Estimates for ideal, clean interfaces

When F-43m CdTe(100) on Fmmm Rb2P3(001) is calculated with surrogate r2SCAN+rVV10, the work of interfacial separation is 0.48 J m⁻².
When Tl(0001) on ZnTiO3(10−14) (ilmenite structure) is calculated with surrogate r2SCAN+rVV10 (remark: this method failed a lab check: a work of adhesion's change between two substrates), the work of separation (WoS) is 0.59 J m⁻².
We ran surrogate r2SCAN+rVV10 on P-3m1 BaMg2Bi2(0001) on Cmmm CdUO4(010) and found that its work of interfacial separation is 0.93 J m⁻².
When P4₂/mnm tin dioxide (101)/Pnma TlAgTe(001) is calculated with surrogate r2SCAN+rVV10, the work of interfacial separation is 1.02 J m⁻².